* amorphous Al0.7B0.3O0.6N0.6/Si interface: ML-r²SCAN with hybrid band edges (remark: a learned potential made the glass; this method failed a lab check) ΔEc (Al0.7B0.3O0.6N0.6 relative to Si) 1.63 eV
* MnPtO2 (space group R-3m): ML-r²SCAN+U average linear thermal expansion coefficient at 300 K 6.8 ppm/°C
* Bi3Al5Se12 (space group C2/m), (20-1) surface, from the bulk band edges: ML-r2SCAN IP 5.82 eV
* CoKRb2H6 (space group Fm-3m): ML-r2SCAN electron effective mass 0.90 m₀
* Sc3La on amorphous HfO2 with 4.5 O/nm² between them: ML-r2SCAN (remark: a learned potential made the glass) work of separation W_sep without relaxation 3.84 J/m^2
* Al8Ag3La3 (space group Immm): ML-r2SCAN plasma frequency 2.55 eV
* Mn3SrO6 (space group Cc): ML-r²SCAN+U formation energy per atom -2.24 eV per atom
* Fe21Tl2Hf22Si7C7 (space group P6_3/mmc), (11-20) face: ML-r2SCAN workfunction 3.82 eV
* glassy Si0.49Ge0.38Sb0.13: ML-r²SCAN+D3 (remark: a learned potential made the glass) formation energy per atom -0.22 eV per atom
* Mo2B/InAs(100): ML-r²SCAN with HSE06 band edges (remark: this method failed a lab check) n-type Schottky barrier height -0.36 eV
* MoMg3F9 (space group Cc): ML-r²SCAN+U hole effective mass 26.4 m₀
* Nd6MgPd3W3O21 (space group P312): ML-PBEsol bulk modulus 139 GPa
* Mg2PRh2Au3O14 (space group P-3m1): ML-r2SCAN predicted band gap 0.06 eV
* ThP(100)/FeSi(100) junction: ML-r²SCAN+rVV10 (remark: this method failed a lab check) separation work 2.79 J/m^2
* P63/mmc Tm(10-11) on P-3m1 SrZn2P2(0001): ML-r²SCAN+rVV10 (remark: this method failed a lab check) separation work 2.44 J/m^2
* amorphous Al94Ti6 oxide: ML-r2SCAN (remark: a learned potential made the glass) predicted band gap including tail states 3.25 eV